AgMg(110) on La2SiO5(−101) (X1 oxyorthosilicate structure)
functional: ML-r²SCAN+rVV10 with HSE06 band edges
barrier height ΦBn: 2.01 eV